Estimates from a network trained on simulations for possibly hypothetical materials (not simulated directly):

Calculations on tetragonal RhC8 (space group I4/mmm) with ML-r2SCAN yield an interband ε_2 at 5 eV of 4.31. With ML-r2SCAN, we obtain for BaAuGe (space group P63/mmc) an interband ε_2 at 5 eV of 6.95. With ML-r2SCAN, we obtain for rhombohedral Mg2Be17 (space group R-3m) an interband ε_2 at 5 eV of 7.27. Calculations on tetragonal Sr2SbBi4 (space group I4/mmm) with ML-r²SCAN+rVV10 yield an interband ε_2 at 5 eV of 5.38. Calculations on monoclinic Co3Cu3Se2O4 (space group P2_1/m) with ML-r2SCAN yield an interband ε_2 at 5 eV of 4.42. With ML-r2SCAN, we obtain for monoclinic AgIn5 (space group C2/m) an interband ε_2 at 5 eV of 1.35. With ML-r2SCAN, we obtain for tetragonal CaSc36Ni12Pd3 (space group I4/mmm) an interband ε_2 at 5 eV of 5.71. Calculations on trigonal Zr2Al3Ge (space group P-3m1) with ML-r2SCAN yield an interband ε_2 at 5 eV of 12.6. Calculations on monoclinic MgPtAuAg (space group P2) with ML-r2SCAN yield an interband ε_2 at 5 eV of 4.85. With ML-r2SCAN, we obtain for orthorhombic La2SmIn4 (space group Immm) an interband ε_2 at 5 eV of 8.16. Calculations on cubic ScRuIrFe (space group F-43m) with ML-r2SCAN yield an interband ε_2 at 5 eV of 11.9. With ML-r2SCAN, we obtain for MgSnGa2 (space group Pmmm) an interband ε_2 at 5 eV of 2.11.